# Values estimated by a neural network (not first-principles results)

With ML-r2SCAN meta-GGA, we obtain for Nb39Fe13Pt12 (Pm-3m) a −ε_1/ε_2 at 633 nm of 0.15.